Machine-learning estimates, not calculations

estimated HSE06 run on monoclinic HfO2, La on Hf's site next to interstitial O (remark: shallow levels aren't counted) finished: 0/-1 level relative to the VBM = 1.26 eV
ML-predicted HSE06 run on wurtzite GaN, Mg on Ga's site next to a vacancy of Ga (remark: shallow levels aren't counted) finished: transition level above valence band (-2/-3) = 2.14 eV
ML-HSE06 run on β-Ga2O3 in C2/m, single Te atom replacing O and Sn occupying one Ga site side by side (remark: shallow levels aren't counted) finished: energy of the +3/+1 transition above the valence band top = 1.16 eV
ML-predicted HSE06 run on m-ZrO2, nearest-neighbor pair of a Ti_Zr substitution and iodine substituting for oxygen (remark: shallow levels aren't counted) finished: ε(+1/0) above the valence band maximum = 3.48 eV
ML-predicted HSE06 run on α-Al2O3, carbon at an aluminum site next to a chlorine interstitial (remark: shallow levels aren't counted) finished: thermodynamic charge transition level (+2/+1) from the valence band = 2.53 eV